ML estimates for materials that may not exist.

Formula	Space group	Case	Functional	Remark	Result
Ba2 Bi2 O1 Sr2(2 1 0) surface	I4/mmm, tetragonal	from the bulk band edges	ML-HSE06	-	IP 3.27 eV
Sc1 Th5	Cmmm, orthorhombic	Sc_Th–Th_Sc double antisite, charge: 0	ML-r2SCAN	-	formation energy of a pair of neighbouring anti-site defects -0.15 eV
S1 Zn1	P63mc, hexagonal	antisite S on the Zn sublattice	ML-DD-RSH-CAM	further charges may be stable	trap level E_t − E_v (0/-) 2.54 eV
ZrNi3/ZnS (001) interface	-	-	ML-r2SCAN	-	interfacial energy γ 0.52 J/m²
Cl4 Li1 Mn1 Tl1	P21/m, monoclinic	-	ML-r²SCAN+U+rVV10	-	effective mass of electrons 1.46 m₀
Al2Zn3Cu6Pt9	F-43m	-	ML-r2SCAN	-	ω_p 4.98 eV
AgTa0.75Nb0.25O3/Na0.5Ag0.5TaO3 on SrSnO3(001)	-	-	an ML model of a dielectric-dependent hybrid+SOC	this method failed a lab check	band offset CBM(Na0.5Ag0.5TaO3) − CBM(AgTa0.75Nb0.25O3) 0.40 eV
Ti5Pt3	I4/mcm	Pt and Ti on each other's sites, charge: 0	ML-r2SCAN	-	formation energy of a pair of neighbouring anti-site defects 1.22 eV